1. AlBaGaS4 [#125]: ML-r2SCAN meta-GGA bulk modulus B 34 GPa
2. Fe7ZnSe4 [P-3m1]: ML-r2SCAN meta-GGA formation energy from the elements -0.2 eV per atom
3. Al14Ge2Na3 [#139]: ML-HSE06 hybrid DFT predicted band gap Eg 0.0 eV
4. CaY5Zn6 [#65]: ML-r2SCAN meta-GGA bulk modulus B 59 GPa
5. Bi6HfO16P2 [#5], O-site F (FO), under the most favorable growth conditions for the defect: ML-r²SCAN with HSE06 band edges (remark: further charges may be stable) formation energy for EF in the middle of the band gap -0.2 eV
6. At6Be2Mg [#60], temperature: 300: ML-r2SCAN meta-GGA isotropic average of the lattice thermal conductivity tensor at room temperature without isotopic disorder (phonon Boltzmann equation, r2SCAN meta-GGA) 0.5 W m-1 K-1
7. SiC2.211N2.053 glass (ρ = 2.565 g/cm³): ML-r²SCAN+rVV10 (remark: a learned potential made the glass) elastic modulus 218 GPa
8. FeSn2 [#140], neutral vacancy on the Fe sublattice (VFe), Fe-rich growth conditions: ML-r2SCAN meta-GGA energy of formation 0.7 eV
9. CeN2PaS [#107]: ML-r2SCAN meta-GGA plasma frequency 0.4 eV
10. Ta6Ni7Ga16 [I4/mmm], (101) surface: ML-r2SCAN meta-GGA surface formation energy 1.6 J m⁻²
11. Co3Al on amorphous Al2O3 with 4.5 O/nm² between them: ML-r2SCAN meta-GGA (remark: a learned potential made the glass) rigid work of separation 2.5 J m⁻²
12. I41md NbP(001) on F-43m CdSe(110): ML-r²SCAN+rVV10 (remark: this method failed a lab check) work of separation (WoS) 2.2 J m⁻²